Values estimated by a neural network for real and hypothetical materials (not calculations)

| Crystal | Space group | Case | Method | Remark | Result |
|---|---|---|---|---|---|
| perovskite GdScO₃(001)/monoclinic ScNbO₄(110) heterojunction | - | - | ML-r²SCAN+rVV10 with HSE06 band edges | 4f levels left out | VBO (film − the substrate) 0.68 eV |
| Cs₄Hg₃BeIn₄Te₁₂ | No. 15 | (111) surface | ML-r2SCAN | - | surface energy γ 0.20 J/m^2 |
| BiNbO₄ | No. 25 | - | ML-r2SCAN | - | mean κ_lat at 300 K with no phonon–isotope scattering (r2SCAN phonon BTE) 2.42 W/m·K |
| a-Co–Ga–B–C (60 at.% Co, 5 at.% Ga, 29 at.% B and 6 at.% C) | - | - | ML-r2SCAN | a learned potential made the glass; the modulus is about 15% above a fully relaxed glass's | modulus of elasticity in tension 199 GPa |
| Al | Fm-3m | dilute Cu solute | ML-r2SCAN | - | solution energy relative to the elemental solute -0.09 eV |
| LuSn/a-Al₂O₃ gate stack | - | - | ML-r2SCAN | a learned potential made the glass | unrelaxed work of separation 2.14 J/m^2 |
| fluorite CaF₂(110) covered by tetragonal BaSrTi₂O₆(100) [perovskite (110)] | - | - | ML-r²SCAN+rVV10 | this method failed a lab check | work of separation per unit area 0.96 J/m^2 |
| Co(101̄0)–single-layer α-In₂Se₃ (octahedral In down) interface | - | - | ML-r²SCAN+rVV10 with HSE06 band edges | this method failed a lab check | n-type SBH -0.16 eV |
| hexagonal V₂AlC(0001) on top of tetragonal ZrO₂(001) | - | - | ML-r²SCAN+rVV10 with HSE06 band edges | this method failed a lab check | n-type SBH 0.86 eV |
| non-crystalline Mg–H (85 at.% Mg and 15 at.% H, 2.021 g/cm3) | - | - | ML-r²SCAN+rVV10 | a learned potential made the glass | modulus of elasticity in tension 44.3 GPa |
| Cr4Mn3Ru | Pmmm | - | ML-r2SCAN | - | shear modulus of elasticity 83 GPa |
| NiRuGa2 | Fm-3m | - | ML-r2SCAN | - | ωp 5.13 eV |
| Al2CF2 | P-3m1 | interstitial C | ML-HSE06 | further charges may be stable | E(0/+) - E_VBM 1.99 eV |
| InTeS | No. 63 | - | ML-r²SCAN+rVV10 | - | ωp 3.71 eV |
| non-crystalline LaSiTiOx (La:Si:Ti = 39:35:26) | - | - | ML-r2SCAN | a learned potential made the glass | estimated band gap including tail states 3.54 eV |
| cubic Xe(100)/rhombohedral NaRhO₂(101̄4) heterojunction | - | - | ML-r²SCAN+rVV10 with HSE06 band edges | - | VBO (film − the substrate) -3.61 eV |
| Ti₉V₄F | No. 194 | neutral F vacancy (Vac_F), F-rich growth conditions | ML-r2SCAN | - | formation enthalpy 5.24 eV |
| CaAg₃Se₄ | No. 220 | - | ML-r2SCAN | - | estimated band gap Eg 0.00 eV |
| Ca₂MnS₃ | No. 62 | (101) surface | ML-r²SCAN+rVV10 | - | VBM depth below vacuum 4.23 eV |
| Ga(010)–single-layer ZrNCl interface | - | - | ML-r²SCAN+rVV10 | - | unrelaxed work of separation W_sep 0.19 J/m^2 |
| GaHfNiO6 | P42nm | - | ML-r²SCAN+U | - | effective mass (holes) 2.15 m₀ |
| PbS | No. 225 | S diffusion via vacancies, ion charge: -2, path: the easiest | ML-r²SCAN+rVV10 on a learned potential's paths | - | migration barrier 1.57 eV |
| BaCaAuBi | F-43m | - | ML-r²SCAN and r²SCAN+rVV10 | - | ε∞ 24.3 |
| Sm₂GeO₅ | No. 15 | - | ML-G0W0 with spin-orbit coupling | 4f levels left out | estimated band gap Eg 6.43 eV |
| Al₃V₂Zn₆Ga₃O₂₀ | No. 2 | neutral O vacancy (Vac_O), O-rich growth conditions | ML-r2SCAN | - | formation enthalpy 4.03 eV |
| Ni₂TiO₄ | No. 91 | (001) surface | ML-r2SCAN | - | VBM depth below vacuum 5.32 eV |
| MnIn₂AsPd₁₀Au₇ | No. 17 | - | ML-r2SCAN | - | shear modulus of elasticity 37.6 GPa |
| Ba₃Ca₃In₆O₇ | No. 164 | - | ML-r2SCAN | - | shear modulus of elasticity 32.9 GPa |
| CsCdAuS₂ | No. 67 | - | ML-HSE06 | - | estimated band gap Eg 3.02 eV |
| Ta dissolved in Ti at 550 K | - | - | ML-r2SCAN | - | segregation free energy at grain boundaries (ΔF_seg) -0.21 eV |
| CuBeF₄ | No. 140 | - | ML-r2SCAN | - | effective mass (holes) 23.0 m₀ |
| two-layer Nb₂PdCl₆ | - | - | ML-r²SCAN+rVV10 | this method failed a lab check | separation energy per unit area 0.233 J/m^2 |